# A fitted model's guesses for materials that may not exist (not first-principles results)

At the ML-r2SCAN level, Au as a dilute alloying solute in α-W shows a heat of solution from its element of 2.0 eV. At the ML-r2SCAN+rVV10 level, a dilute Si solute in Bi (space group C2/m) shows a heat of solution from its element of 1.1 eV. According to ML-r2SCAN, Si as a dilute alloying solute in face-centered tetragonal In has a heat of solution from its element of 1.2 eV. According to ML-r2SCAN, a dilute As solute in Mn (space group Fm-3m) has a heat of solution from its element of -0.4 eV.